Compound & Symmetry & Functional & Electronic permittivity \\
\hline
triclinic CdSi6Sn5As4S12 & P-1 & ML-HSE06 hybrid DFT & 7.54 \\